amorphous (Ga2O3)0.81(Al2O3)0.14(B2O3)0.05
functional: ML-r2SCAN with HSE06's shift
remark: a learned potential made the glass; this method failed a lab check
estimated band gap energy by the Tauc method: 3.61 eV

amorphous Ga52Ag16Se32 (at.%)
functional: ML-r2SCAN with HSE06's shift
remark: a learned potential made the glass; this method failed a lab check
estimated band gap energy by the Tauc method: 0.66 eV

amorphous (Al2O3)0.32(La2O3)0.28(TiO2)0.4
functional: ML-r2SCAN with HSE06's shift
remark: a learned potential made the glass; this method failed a lab check
estimated band gap energy by the Tauc method: 4.66 eV

amorphous Hf0.59Zr0.34Al0.07O1.528N0.291
functional: ML-r2SCAN with HSE06's shift
remark: a learned potential made the glass; this method failed a lab check
estimated band gap energy by the Tauc method: 3.94 eV